# Estimates from a network trained on simulations (not simulated directly)

ML-DFT (r2SCAN) run on Zr4AlBr2(20-21) slab (P63/mmc) finished: work function = 3.66 eV